Calculated results with some random noise added

* baddeleyite-type HfO2, complex formed by a Ba-on-Hf substitution and a N-on-O substitution: approximate HSE binding energy (positive if they attract) (Ba_Hf(-2) + N_O(-1) → Ba_Hf–N_O(-3)) -0.54 eV